Estimates, from a fitted model

Each compound, then its ML-estimated hardness [gigapascals]
FeCoVPt = 3.2
Pb0.9Ag0.1Se = 0.69
AlCS2 (space group P6_3/mmc) = 4.5
BaAsPt3 = 3.8
Ta0.6Eu0.4C0.99 = 17
In2Sn2O7 (space group Fd-3m) = 12
Mn3Pd = 3.7
Ti0.3Al0.7N (space group P6_3mc) = 21